A machine-learned model estimated all of the following values to approximate the stated functional; they are not calculations or measurements. Some random noise has been added.

Modelling the nearest-neighbour pair of P on the As sublattice and Ru at an interstitial site in zinc-blende AlAs with ML-HSE06, one finds that the pair stabilization energy (energy saved by combining two neutral defects into a neutral complex) is 0.4 eV.
The value we adopt for the ML-HSE06 defect-defect binding energy of zinc-blende ZnTe containing a single Cr atom replacing Zn and Bi substituting for Te as nearest neighbours (remark: all defects neutral) is 2.1 eV.
What does ML-HSE06 give for the pairwise binding energy of Cr at a site normally held by Al in the first coordination shell of an interstitial Sc atom in wurtzite AlN (remark: all defects neutral)? 2.1 eV.
The ML-HSE06 functional places the neutral-pair binding energy for cuprite Cu2O containing substitutional Si on the Cu site and H substituting for O as nearest neighbours at 0.6 eV.
In this work, the binding energy (energy released when two neutral defects form a neutral pair) for HfO2 (P21/c) containing Ni at a site normally held by Hf and the Fe_i defect as nearest neighbours at the ML-HSE06 level is 5.7 eV.
In the ML-HSE06 description of 4H-SiC containing a single Br atom replacing C and the Si monovacancy as nearest neighbours, the pair dissociation energy (energy needed to split the neutral pair into isolated neutral defects) is 6.79 eV.
Method: ML-HSE06; property: binding energy (drop in energy from two distant neutral defects to one neutral pair); structure: GaAs (F-43m) with one Li atom in an interstitial position sitting right next to Mn at an interstitial site; value: about 0.9 eV.
In ML-HSE06, the association energy (energy released on pairing, with all species neutral) associated with one C atom in an interstitial position adjacent to the F-on-Se substitution in WSe2 (P63/mmc) is about 3.0 eV.
The table lists the ML-HSE06 binding energy for a single Cu interstitial adjacent to a single Zn atom replacing Si in zircon, ZrSiO4 (remark: all defects neutral) as 5.6 eV.
